These calculated values have been blurred a little, so none is exact

* diamond (C), Si on C's site next to interstitial H: approximate HSE06 binding energy (Fermi level at the valence band's top) 0.17 eV
* polar orthorhombic HfO2, Mg in place of one Hf atom beside substitutional La on the Hf sublattice: approximate HSE06 (remark: the host may rearrange around Mg_Hf(+1)) association energy for La_Hf(-1) + Mg_Hf(+1) → La_Hf–Mg_Hf(0) 0.96 eV
* 3C-SiC (F-43m), one B atom in place of a host C atom directly beside B on the Si sublattice: approximate HSE06 ε(+1/0) above the valence band maximum 0.45 eV
* wurtzite GaN, S at a site normally held by N immediately neighbouring the N_i defect: approximate HSE06 (remark: S_N–N_i(+4) has rearranged away from the named sites; S_N–N_i(+4) may not be converged; the host may rearrange around S_N–N_i(+2)) E_C − ε(+4/+2) 3.23 eV
* beta-Ga2O3 (C2/m), extra Li atom between lattice sites in the first coordination shell of Be substituting for Ga: approximate HSE06 pair binding energy at total charge +1 0.48 eV
* α-quartz SiO2, N on the O sublattice immediately neighbouring Mg on the Si sublattice: approximate HSE06 (remark: Mg_Si–N_O(-3) may not be converged; Mg_Si–N_O can rearrange into a lower defect) energy released by the reaction Mg_Si(-2) + N_O(-1) → Mg_Si–N_O(-3) -2.17 eV
* B4 ZnO, Li on Zn's site next to interstitial Li: approximate HSE06 (remark: Li_Zn probably holds its hole too weakly here) binding energy associated with Li_Zn(-1) + Li_i(+1) → Li_Zn–Li_i(0) 1.03 eV
* InP (F-43m), F migration by the interstitial mechanism, zinc-blende, charge -1: approximate r2SCAN migration enthalpy (in all three dimensions) 0.82 eV
* hexagonal La2O3, complex of a Zr_La substitution and interstitial oxygen: approximate HSE06 energy of the +2/+1 transition above the valence band top 0.69 eV
* bixbyite Y2O3, first-neighbour pair formed by Si occupying one Y site and one Si atom in place of a host Y atom: approximate HSE06 (remark: the host may rearrange around Si_Y–Si_Y(0); the host may rearrange around Si_Y–Si_Y(-2)) transition level above valence band (0/-2) 4.89 eV
* θ-Al2O3, substitutional F on the O sublattice beside a F atom occupying an O site: approximate HSE06 thermodynamic +2/0 level above the valence band 5.52 eV
* sphalerite ZnSe, complex of the N_Se substitutional defect and a single Zn vacancy at nearest-neighbour separation: approximate HSE06 (remark: the host may rearrange around N_Se–v_Zn(+1); N_Se–v_Zn can rearrange into a lower defect; the host may rearrange around v_Zn(+1)) stabilization energy of the pair in N_Se(-1) + v_Zn(+1) + h⁺ → N_Se–v_Zn(+1) 1.67 eV